Throughout this document, values are a machine-learned model's estimates of what the named functional would produce, not calculations or measurements. Some random noise has been added.

Result for C on N's site next to Mn on B's site in BN (F-43m), ML-predicted HSE06 level, binding energy E_b (positive = bound) for neutral defects: 1.74 eV.
In this work, the binding energy (positive if they attract) (between neutral defects) for a defect pair of substitutional H on the O site and H at an interstitial site in monoclinic hafnia at the ML-predicted HSE06 level is 2.2 eV.
For Au on Ca's site next to P on Ca's site in CaF2 (Fm-3m), we find the ML-predicted HSE06 E_bind for neutral defects (> 0 is attractive) to be 6.6 eV.
Entry for Cl on O's site next to Ni on Sc's site in cubic Sc2O3 (Ia-3): ML-predicted HSE06 association energy (energy released on pairing) for neutral pair from neutral constituents = about 2.1 eV.
For the Tiᵢ–Te_O pair in zircon (ZrSiO₄), we find the ML-predicted HSE06 E_bind for neutral pair from neutral constituents (positive means attraction) to be about 0.40 eV.
The binding energy Eb (energy cost of separating the pair) for neutral defects that ML-predicted HSE06 assigns to a P–vacancy defect pair (P_N–V_Al) in aluminium nitride (AlN) is 5.4 eV.
Result for the silver-hydrogen pair (Ag_Al–H_O) in alpha-aluminum oxide, ML-predicted HSE06 level, association energy (energy released on pairing) for neutral pair from neutral constituents: 3.3 eV.
Going by ML-predicted HSE06, the binding energy of the complex (neutral defects, energy cost of separating the pair) for Bi on O's site next to interstitial Sc in HfSiO4 (I41/amd) should be about 4.3 eV.
For reference, the ML-predicted HSE06 binding energy (positive if they attract) (between neutral defects) for a V_{As}-Sr_{Ga} pair in zinc-blende gallium monoarsenide is about 3.33 eV.
ML-predicted HSE06 | Zr at an interstitial site complexed with a H atom occupying an O lattice site ($\mathrm{Zr_{i}}$–$\mathrm{H_{O}}$) in MgO | association energy for neutral pair from neutral constituents (positive means attraction) | 3.4 eV
Applied to a pair made of interstitial Nb and interstitial H (Nb_i–H_i) in wurtzite beryllium oxide (#186), ML-predicted HSE06 gives the binding energy of the complex for neutral defects (energy released on pairing) as 1.7 eV.
At the ML-predicted HSE06 level, the E_bind for neutral defects (> 0 is attractive) for Mg on Zr's site next to interstitial B in monoclinic ZrO2 (P21/c) is 6.78 eV.
Density functional theory with ML-predicted HSE06 puts the E_bind for neutral pair from neutral constituents (energy cost of separating the pair) for Cu on Sr's site next to interstitial Ru in tetragonal SrTiO3 (I4/mcm) at about 4.5 eV.
The binding energy E_b (neutral defects, positive if bound) for the Ge–Ge complex (GeSi–GeHf) in HfSiO₄ (hafnium silicate) (I4₁/amd), according to ML-predicted HSE06, is 0.73 eV.
For a defect pair in 1L-WSe2 with an added Hf atom on top of the layer next to the P-on-Se substitution, the association energy (energy released on pairing, with all species neutral) expected from ML-predicted HSE06 is about 1.2 eV.
With exchange and correlation described by ML-predicted HSE06, the pairing energy for neutral pair from neutral constituents (energy cost of separating the pair) for the V_Cu–Bi_O complex in cuprite (Cu2O) is 1.32 eV.
Q: What is the ML-predicted HSE06 binding energy of the complex (neutral pair from neutral constituents, energy released on pairing) for a close oxygen Frenkel pair (v_O–O_i) in tetragonal strontium titanium oxide (#140)? A: 6.7 eV.
